At the ML-r²SCAN level, orthorhombic YHf₄Cu₃Au₄ (No. 20) shows a highest plasma frequency of 2.98 eV. According to ML-r²SCAN, orthorhombic Sr₂CAgN (No. 25) has a highest plasma frequency of 4.69 eV. According to ML-r²SCAN, tetragonal Zr₄Cr₃Pt (No. 123) has a highest plasma frequency of 3.90 eV. At the ML-r2SCAN+rVV10 level, hexagonal Sc₃I₇Cl (No. 176) shows a highest plasma frequency of 1.58 eV. At the ML-r²SCAN level, tetragonal BaAs₂Pd₉ (No. 123) shows a highest plasma frequency of 3.22 eV. According to ML-r²SCAN, orthorhombic Pd₄CuZn₅ (No. 47) has a highest plasma frequency of 7.58 eV. At the ML-r²SCAN level, rhombohedral SrPdZn₂Ge (No. 166) shows a highest plasma frequency of 4.91 eV. According to ML-r²SCAN, triclinic SrCaNi₄Sn₂ (No. 1) has a highest plasma frequency of 5.08 eV. According to ML-r²SCAN, Li5Rh4Cu (P4/mmm) has a highest plasma frequency of 7.15 eV. According to ML-r2SCAN+rVV10, monoclinic U₂AgPt₈ (No. 12) has a highest plasma frequency of 2.47 eV. At the ML-r²SCAN level, monoclinic Zr₃Ni₂Sn₄ (No. 12) shows a highest plasma frequency of 2.85 eV. At the ML-r²SCAN level, tetragonal CaLa₂Sn₉ (No. 123) shows a highest plasma frequency of 6.24 eV. According to ML-r²SCAN, monoclinic Ce₂CoNi (No. 11) has a highest plasma frequency of 3.15 eV. According to ML-r²SCAN, orthorhombic BaBiAg₂Ga (No. 71) has a highest plasma frequency of 4.27 eV. According to ML-r²SCAN, tetragonal Ta₁₀Ga₇Si₂Ge₂ (No. 140) has a highest plasma frequency of 2.79 eV. At the ML-r²SCAN level, hexagonal YPd₆Si₄ (No. 187) shows a highest plasma frequency of 3.84 eV. According to ML-r²SCAN, orthorhombic Sc₂NiAgGa₄ (No. 38) has a highest plasma frequency of 3.75 eV. At the ML-r²SCAN level, hexagonal Zr₅Sb₃N (No. 193) shows a highest plasma frequency of 3.28 eV. According to ML-r²SCAN, tetragonal Mg₂CuAl₈ (No. 123) has a highest plasma frequency of 8.35 eV. At the ML-r2SCAN+rVV10 level, monoclinic AgTeSe₄ (No. 12) shows a highest plasma frequency of 3.25 eV. At the ML-r²SCAN level, La3Zn3Sn2 (Cmcm) shows a highest plasma frequency of 2.30 eV. According to ML-r²SCAN, trigonal La₂MnGaPd₆F₆ (No. 164) has a highest plasma frequency of 3.33 eV. According to ML-r²SCAN, tetragonal NbPdSnAl (No. 99) has a highest plasma frequency of 4.46 eV. At the ML-r²SCAN level, rhombohedral Hf₄GeN₃ (No. 166) shows a highest plasma frequency of 5.35 eV.